Estimated by a model fitted to DFT

At the ML-HSE06 level, a complex of Cr replacing a C atom and Ge in place of one C atom in 4H-SiC (P63mc) (remark: shallow levels aren't counted) shows a (+1/0) level measured from the valence band maximum of 1.66 eV.